Estimates for ideal, clean interfaces

I4/m Nb5Se4(110) on P4/mmm MnPt(110) by ML-r2SCAN+rVV10 → work of separation 1.92 J m⁻²
I4/mcm Zr2Si(101)/P6/mmm NbAu2(11-20) junction by ML-r2SCAN+rVV10 → work of separation 3.45 J m⁻²
GaN(11−20)/Tl(0001) interface by ML-r2SCAN+rVV10 (remark: this method failed its lab check) → work of separation 0.81 J m⁻²
Pm-3m HoTl(111)/Fm-3m Ag(111) junction by ML-r2SCAN+rVV10 → work of separation 1.82 J m⁻²
Fm-3m BaO(100)/Fm-3m CsH(100) junction by ML-r2SCAN+rVV10 → work of separation 0.25 J m⁻²
P42/mnm SnO2(100)/Pnma TlAgTe(100) junction by ML-r2SCAN+rVV10 → work of separation 0.65 J m⁻²
Fm-3m Cs2ZrCl6(100)/R-3m Sr3P2O8(01-12) junction by ML-r2SCAN+rVV10 → work of separation 0.25 J m⁻²
R-3m PtCoO2(0001) on P63/mmc V2AlC(0001) by ML-r2SCAN+rVV10 → work of separation 8.2 J m⁻²
Im-3m Na(110)/Pbca HfO2(011) junction by ML-r2SCAN+rVV10 (remark: this method failed a lab check: work of separation) → work of separation 1.15 J m⁻²
P-43n Ag3PO4(110) on Pa-3 PtAs2(110) by ML-r2SCAN+rVV10 → work of separation 1.45 J m⁻²
Fm-3m Cu(110)/Pm-3m HfRu(110) junction by ML-r2SCAN+rVV10 → work of separation 3.86 J m⁻²
R-3 CaPtF6(01-12) on R-3c CaCO3(10-11) by ML-r2SCAN+rVV10 → work of separation 0.63 J m⁻²
P-3m1 Mg3Nb6O11(0001)/Fm-3m Na2O(110) junction by ML-r2SCAN+rVV10 → work of separation 1.66 J m⁻²
Imma BaAg2(011)/R-3m RbDyO2(0001) junction by ML-r2SCAN+rVV10 (remark: this method failed a lab check: work of separation) → work of separation 0.27 J m⁻²
P-421c Pd4S(100)/Fm-3m ZrO2(110) junction by ML-r2SCAN+rVV10 (remark: this method failed a lab check: work of separation) → work of separation 1.63 J m⁻²
Fm-3m Co2MnSn(100)/F-43m Li2AgSb(100) junction by ML-r2SCAN+rVV10 (remark: this method failed a lab check: work of separation) → work of separation 2.27 J m⁻²